amorphous SiO₂–AgOs interface by ML-r2SCAN meta-GGA (remark: a learned potential made the glass; this method failed a lab check) => Φm,eff 3.91 eV
amorphous SiO₂–Cu₃Ir interface by ML-r2SCAN meta-GGA (remark: a learned potential made the glass; this method failed a lab check) => Φm,eff 4.13 eV
crystalline RhZr on amorphous HfO2 by ML-r2SCAN meta-GGA (remark: a learned potential made the glass; this method failed a lab check) => Φm,eff 3.71 eV
amorphous ZrO₂–crystalline IrW interface by ML-r2SCAN meta-GGA (remark: a learned potential made the glass; this method failed a lab check) => Φm,eff 4.37 eV
Ta3Ir on amorphous ZrO2 by ML-r2SCAN meta-GGA (remark: a learned potential made the glass; this method failed a lab check) => Φm,eff 3.95 eV
Os3Sb on amorphous SiO2 by ML-r2SCAN meta-GGA (remark: a learned potential made the glass; this method failed a lab check) => Φm,eff 4.47 eV
Mg3Y on amorphous HfSiO4 by ML-r2SCAN meta-GGA (remark: a learned potential made the glass; this method failed a lab check) => Φm,eff 3.64 eV
amorphous SiO₂–crystalline PbIr interface by ML-r2SCAN meta-GGA (remark: a learned potential made the glass; this method failed a lab check) => Φm,eff 3.91 eV
amorphous ZrO₂–RuTc interface by ML-r2SCAN meta-GGA (remark: a learned potential made the glass; this method failed a lab check) => Φm,eff 4.34 eV
amorphous HfO₂–largely disordered Re₃Ca interface by ML-r2SCAN meta-GGA (remark: a learned potential made the glass; this method failed a lab check) => Φm,eff 3.55 eV
amorphous ZrO₂–crystalline HfAlN₂ interface by ML-r2SCAN meta-GGA (remark: a learned potential made the glass; this method failed a lab check) => Φm,eff 3.60 eV
crystalline W3ZrN4 on amorphous Al2O3 by ML-r2SCAN meta-GGA (remark: a learned potential made the glass; this method failed a lab check) => Φm,eff 4.65 eV
amorphous Al₂O₃–crystalline Ta₃Zr interface, with 2 interfacial O atoms per nm² by ML-r2SCAN meta-GGA (remark: a learned potential made the glass; this method failed a lab check) => Φm,eff 3.88 eV
amorphous SiO₂–crystalline W₃ZrC₄ interface by ML-r2SCAN meta-GGA (remark: a learned potential made the glass; this method failed a lab check) => Φm,eff 4.04 eV
amorphous ZrO₂–CuZr interface by ML-r2SCAN meta-GGA (remark: a learned potential made the glass; this method failed a lab check) => Φm,eff 3.72 eV
amorphous Al₂O₃–crystalline TaWN₂ interface by ML-r2SCAN meta-GGA (remark: a learned potential made the glass; this method failed a lab check) => Φm,eff 4.83 eV